Properties predicted by machine learning:

ML-r2SCAN+rVV10 with HSE06 band edges predicts that monolayer GaSe on Ca2N (remark: this method failed a lab check) has a Schottky barrier height for electrons of 0.59 eV.

ML-r2SCAN+rVV10 with HSE06 band edges predicts that monolayer ZrNCl on Ti(11-20) (remark: this method failed a lab check) has a Schottky barrier height for electrons of -0.24 eV.

ML-r2SCAN+rVV10 with HSE06 band edges gives the ML MoSi₂N₄/TiTe₂ interface (remark: this method failed a lab check) a Schottky barrier height for electrons of 1.36 eV.

ML-r2SCAN+rVV10 with HSE06 band edges predicts that monolayer MoTe2 on ZrSiSe (remark: this method failed a lab check) has a Schottky barrier height for electrons of 1.16 eV.